Estimated by a model fitted to DFT

Formula & Space group & Case & Theory & Remark & Result \\
\hline
rhombohedral LaAlO3 & R-3c & nearest-neighbour pair of substitutional Si on the Al site and the Ge-on-La substitution & ML-HSE06 & shallow levels aren't counted & location of ε(0/-2) above the valence band edge 4.82 eV \\
4H-SiC & P63mc & interstitial Cu next to interstitial Mn & ML-predicted HSE06 & shallow levels aren't counted & transition level above valence band (0/-1) 2.9 eV \\
rock-salt MgO & - & C-on-O substitution in the first coordination shell of Ga on the Mg sublattice & ML-HSE06 & shallow levels aren't counted & energy of the +1/0 transition above the valence band top 2.64 eV \\
c-BN & - & Cl_N-Zn_B complex & surrogate HSE06 & shallow levels aren't counted & +1/-1 level relative to the VBM 5.53 eV \\
zinc-blende GaAs & - & O_As-N_i complex & ML-predicted HSE06 & shallow levels aren't counted & thermodynamic +1/0 level above the valence band 0.02 eV \\
hexagonal La2O3 & - & nearest-neighbor pair of germanium in place of one lanthanum atom and arsenic substituting for lanthanum & ML-HSE06 & shallow levels aren't counted & thermodynamic charge transition level (-1/-3) from the valence band 3.82 eV \\
monoclinic ZrO2 & - & chlorine on the oxygen site next to a Ni_i interstitial & ML-predicted HSE06 & shallow levels aren't counted & position of the -1/-2 level above the VBM 5.13 eV \\
bixbyite In2O3 & Ia-3 & Ca on In's site next to interstitial O & estimated HSE06 & shallow levels aren't counted & ε(+1/0) above the valence band maximum 1.24 eV \\